LaGaPa2O8 [I-4], at 300 K by ML-r2SCAN meta-GGA → percentage of lattice thermal conductivity from wave-like tunnelling 16
Ta4SrO11 [P6322], at 300 K by ML-r2SCAN meta-GGA → percentage of lattice thermal conductivity from wave-like tunnelling 31
Ba4Ge3SiO9 [Cc], at 300 K by ML-r2SCAN meta-GGA → percentage of lattice thermal conductivity from wave-like tunnelling 31
barium monoxide [P63mc], at 300 K by ML-r2SCAN meta-GGA → percentage of lattice thermal conductivity from wave-like tunnelling 1
AgBe2GaS4 [I-42m], at 300 K by ML-r2SCAN meta-GGA → percentage of lattice thermal conductivity from wave-like tunnelling 2
Y4Ag3SbS9 [Pnma], at 300 K by ML-r2SCAN meta-GGA → percentage of lattice thermal conductivity from wave-like tunnelling 40
SbBiO3 [P21/c], at 300 K by ML-r²SCAN+rVV10 → percentage of lattice thermal conductivity from wave-like tunnelling 18
Sr7Mg8Ga2O18 [Immm], at 300 K by ML-r2SCAN meta-GGA → percentage of lattice thermal conductivity from wave-like tunnelling 25
Zn2Be2Ba2SiTe9 [Pna21], at 300 K by ML-r2SCAN meta-GGA → percentage of lattice thermal conductivity from wave-like tunnelling 18
rhombohedral gallium trifluoride, at 300 K by ML-r2SCAN meta-GGA → percentage of lattice thermal conductivity from wave-like tunnelling 4
NdNaSe2 [R-3m], at 300 K by ML-r²SCAN+rVV10 → percentage of lattice thermal conductivity from wave-like tunnelling 3
CdMnGa4S8 [P-4], at 300 K by ML-r²SCAN+rVV10 → percentage of lattice thermal conductivity from wave-like tunnelling 1
Mn2LaGaS4 [P-3m1], at 300 K by ML-r2SCAN meta-GGA → percentage of lattice thermal conductivity from wave-like tunnelling 13
aluminum monotelluride [P63/mmc], at 300 K by ML-r2SCAN meta-GGA → percentage of lattice thermal conductivity from wave-like tunnelling 0
eldfellite (sodium iron(III) sulfate), at 300 K by ML-r²SCAN+U → percentage of lattice thermal conductivity from wave-like tunnelling 26
AgScTeSe [Cmm2], at 300 K by ML-r²SCAN+rVV10 → percentage of lattice thermal conductivity from wave-like tunnelling 19
ZnCrPbO6 [P42nm], at 300 K by ML-r2SCAN meta-GGA → percentage of lattice thermal conductivity from wave-like tunnelling 13
SnAuSc [F-43m], at 300 K by ML-r2SCAN meta-GGA → percentage of lattice thermal conductivity from wave-like tunnelling 0
FeTa2O6 [C2/m], at 300 K by ML-r²SCAN+U → percentage of lattice thermal conductivity from wave-like tunnelling 7
MoErO4Br [C2/m], at 300 K by ML-r2SCAN meta-GGA → percentage of lattice thermal conductivity from wave-like tunnelling 22
Al2SrSe4 [Cccm], at 300 K by ML-r2SCAN meta-GGA → percentage of lattice thermal conductivity from wave-like tunnelling 5
Se6C [R-3m], at 300 K by ML-r2SCAN meta-GGA → percentage of lattice thermal conductivity from wave-like tunnelling 17
DyScTe3 [R3m], at 300 K by ML-r²SCAN+rVV10 → percentage of lattice thermal conductivity from wave-like tunnelling 1
Cd2SnGeP4 [R3], at 300 K by ML-r2SCAN meta-GGA → percentage of lattice thermal conductivity from wave-like tunnelling 0
NaIO2F2 [P21], at 300 K by ML-r2SCAN meta-GGA → percentage of lattice thermal conductivity from wave-like tunnelling 29
Y2IrMnO6 [P21/c], at 300 K by ML-r²SCAN+U → percentage of lattice thermal conductivity from wave-like tunnelling 12
NbO(SbO4) [Pna21], at 300 K by ML-r2SCAN meta-GGA → percentage of lattice thermal conductivity from wave-like tunnelling 13
Y3Sc6Br2ClO12 [P1], at 300 K by ML-r2SCAN meta-GGA → percentage of lattice thermal conductivity from wave-like tunnelling 10
PbMg3CaF10 [C2/m], at 300 K by ML-r2SCAN meta-GGA → percentage of lattice thermal conductivity from wave-like tunnelling 28
Mo2Sn2Cs2O7 [P212121], at 300 K by ML-r2SCAN meta-GGA → percentage of lattice thermal conductivity from wave-like tunnelling 19
RbDySe2 [R-3m], at 300 K by ML-r²SCAN+rVV10 → percentage of lattice thermal conductivity from wave-like tunnelling 2
CrAlY2O6 [R3], at 300 K by ML-r²SCAN+U → percentage of lattice thermal conductivity from wave-like tunnelling 6